Estimates for ideal, clean interfaces

According to ML-predicted r2SCAN+rVV10, CuPd(110)/PdCoO2(01−11) (remark: this method has passed no lab check, and failed one on pairs that react) has an interfacial work of separation of 2.4 J m-2. According to ML-predicted r2SCAN+rVV10, cubic Nb3Sn(100) on a cubic HoTe(100) substrate has an interfacial work of separation of 1.9 J m-2. According to ML-predicted r2SCAN+rVV10, tetragonal Hf5Te4(110) on a CsCl-type HoHg(110) substrate has an interfacial work of separation of 1.5 J m-2. According to ML-predicted r2SCAN+rVV10, orthorhombic NiGe(101) on a cubic ZnSe(111)A substrate (remark: this method failed a lab check: work of separation) has an interfacial work of separation of 1 J m-2. At the ML-predicted r2SCAN+rVV10 level, orthorhombic IrGe(011) on a tetragonal Mo5Si3(101) substrate shows an interfacial work of separation of 3.4 J m-2. At the ML-predicted r2SCAN+rVV10 level, orthorhombic PtGe2(010) on a bcc W(110) substrate shows an interfacial work of separation of 3.6 J m-2. At the ML-predicted r2SCAN+rVV10 level, Fm-3m TbTe(100) on P21/c XeF3(11-1) (remark: this method failed a lab check: work of separation) shows an interfacial work of separation of 5 J m-2. At the ML-predicted r2SCAN+rVV10 level, orthorhombic NbB(010) on a cubic Fe(100) substrate shows an interfacial work of separation of 4.3 J m-2. At the ML-predicted r2SCAN+rVV10 level, CuZn(110)/NiSi(011) (remark: this method has passed no lab check, and failed one on pairs that react) shows an interfacial work of separation of 2.7 J m-2. At the ML-predicted r2SCAN+rVV10 level, R-3m As(0001) on P63/mmc GaS(0001) (remark: this method failed a lab check: work of separation) shows an interfacial work of separation of 0.3 J m-2. According to ML-predicted r2SCAN+rVV10, orthorhombic GdAlO3(110) on a rhombohedral MgTiO3(0001) substrate has an interfacial work of separation of 2.3 J m-2. According to ML-predicted r2SCAN+rVV10, rock-salt NdSb(100) on a h-YInO3(10-10) substrate (remark: this method failed a lab check: work of separation) has an interfacial work of separation of 1.5 J m-2. At the ML-predicted r2SCAN+rVV10 level, hexagonal WSe2(0001) on a rhombohedral RbSmO2(10-14) substrate shows an interfacial work of separation of 0.4 J m-2. At the ML-predicted r2SCAN+rVV10 level, P63/mmc InSe(0001) on Pnnm InS(101) shows an interfacial work of separation of 0.3 J m-2. At the ML-predicted r2SCAN+rVV10 level, β-Mn-type Mo3Al2C(110) on a tetragonal Ti2N(111) substrate shows an interfacial work of separation of 4 J m-2. At the ML-predicted r2SCAN+rVV10 level, cubic AuZn(110) on a cementite-type Cr3C(011) substrate shows an interfacial work of separation of 3.6 J m-2. At the ML-predicted r2SCAN+rVV10 level, tetragonal WSi2(001) on an orthorhombic Rb2ZnCl4(001) substrate (remark: this method failed a lab check: work of separation) shows an interfacial work of separation of 0.4 J m-2. According to ML-predicted r2SCAN+rVV10, P-3m1 MgAl2C2(0001) on Fm-3m CaS(100) has an interfacial work of separation of 0.6 J m-2. According to ML-predicted r2SCAN+rVV10, hexagonal Cr2AlC(10-10) on a NaTl-type LiGa(100) substrate has an interfacial work of separation of 2 J m-2. According to ML-predicted r2SCAN+rVV10, Na(110)/ZnF2(110) (remark: this method failed a lab check: a work of adhesion's change between two substrates) has an interfacial work of separation of 1.5 J m-2. At the ML-predicted r2SCAN+rVV10 level, I4/mcm Mo5Si3(100) on Pm-3m FeNi3(100) shows an interfacial work of separation of 5.2 J m-2. At the ML-predicted r2SCAN+rVV10 level, orthorhombic Ir2Si(001) on a tetragonal La2O2Te(102) substrate (remark: this method failed a lab check: work of separation) shows an interfacial work of separation of 1.4 J m-2. According to ML-predicted r2SCAN+rVV10, Pm-3m PrMg(110) on Pm-3m Ca3SnO(110) (remark: this method failed a lab check: work of separation) has an interfacial work of separation of 1 J m-2. According to ML-predicted r2SCAN+rVV10, tetragonal Cu2S(101) on a tetragonal AgLaOS(001) substrate has an interfacial work of separation of 1.2 J m-2.